- Ru in Au at 450 K: ML-DFT (r2SCAN) GB segregation free energy -0.10 eV
- Ru with Bi in solid solution (650 K): ML-DFT (r2SCAN) GB segregation free energy -1.04 eV
- Al with Ca in solid solution (650 K): ML-DFT (r2SCAN) GB segregation free energy -1.08 eV
- Mo with Rh in solid solution (550 K): ML-DFT (r2SCAN) GB segregation free energy -1.26 eV
- La in Ru at 550 K: ML-DFT (r2SCAN) GB segregation free energy -1.62 eV
- Cu with S in solid solution (500 K): ML-DFT (r2SCAN) GB segregation free energy -1.00 eV
- Ru with Ti in solid solution (400 K): ML-DFT (r2SCAN) GB segregation free energy -0.28 eV
- Si in Ni at 500 K: ML-DFT (r2SCAN) GB segregation free energy -0.41 eV